| crystal | space group | theory | static dielectric constant |
|---|---|---|---|
| AgFe(SO4)2 | C2/m, monoclinic | ML-r2SCAN | 10.6 |